Within ML-r2SCAN+rVV10, the TeO<sub>2</sub>(100) (P4<sub>1</sub>2<sub>1</sub>2)/CdS(11-20) (P6<sub>3</sub>mc) interface (remark: this method failed a lab check) is found to have a work per unit area to separate the interface into two free surfaces of 0.40 J m⁻².
Sc<sub>4</sub>Ru<sub>3</sub>Ge (space group R-3m) was studied in ML-r2SCAN meta-GGA, where its elastic shear modulus equals 56 GPa.
Within ML-r2SCAN meta-GGA, W<sub>56</sub>Fe<sub>37</sub>Al<sub>7</sub> metallic glass (remark: a learned potential made the glass) is found to have a formation energy per atom (E<sub>form</sub>) of 0.33 eV/atom.
Within ML-r2SCAN+rVV10 with HSE06 band edges, the YSi<sub>2</sub>(10-10) (P6/mmm)/ZnSiAs<sub>2</sub>(110) (I-42d) contact (remark: this method failed a lab check) is found to have a barrier height Φ<sub>Bn</sub> of 0.99 eV.